Values estimated by a neural network for real and hypothetical materials (not simulated directly).

## double perovskite Ca3WO6(001)/rhombohedral RbDyO2(0001) junction
ML-r²SCAN+rVV10 with HSE06 band edges results
remark: 4f levels left out
valence band offset ΔEv (positive if lower in the substrate): -3.31 eV

## Au(111) on B-type pentoxide-type Nb2O5(111)
ML-r²SCAN+rVV10 results
remark: this method failed a lab check
interfacial work of separation: 0.55 J m-2

## monoclinic Sr16La24In2Sn3Bi25 [P2/m, #10]
ML-r²SCAN+rVV10 results
Drude plasma energy ħΩ_p: 1.02 eV

## monoclinic scandium tantalate (ScTaO4) [P2/c, #13]
ML-r2SCAN meta-GGA results
remark: without LO-TO splitting
ω_max(Γ): 827 cm-1

## B3AsSe2 [P63mc]
ML-r²SCAN+rVV10 results
mean linear CTE at room temperature: 6.1 ppm/°C

## NaCaVO4 [Cmcm]
ML-r2SCAN meta-GGA results
mh: 2.79 m_e

## Ga–Ge–Te glass (49 at.% Ga, 17 at.% Ge and 34 at.% Te)
ML-r²SCAN with HSE06's shift results
remark: a learned potential made the glass; this method failed a lab check
predicted optical band gap (Tauc): 0.74 eV

## cubic SrSc3Y [Fm-3m, #225]
ML-r2SCAN meta-GGA results
formation enthalpy: 0.19 eV per atom

## monoclinic Ba3PdBi [P2_1/m, #11], (100) surface
ML-r²SCAN+rVV10 results
E_surf: 0.46 J m-2

## tetragonal Sr2Nb5O9(001) deposited on zinc-blende BN(110)
ML-r²SCAN+rVV10 with HSE06 band edges results
remark: this method failed a lab check
electron injection barrier: 1.86 eV

## Rh(111) on zircon-type YVO4(100)
ML-r²SCAN+rVV10 results
remark: this method failed a lab check
interfacial work of separation: 0.99 J m-2

## orthorhombic Mn2Rh3In [Cmmm, #65], neutral Mn vacancy defect, in the manganese-rich limit
ML-r2SCAN meta-GGA results
formation energy: 2.38 eV